Machine-learning estimates, not calculations

ferroelectric orthorhombic HfO2, selenium-titanium pair (Se_O–Ti_Hf) | ML-hybrid DFT (HSE06) (remark: shallow levels aren't counted) | (-1/-2) CTL above the VBM 5.16 eV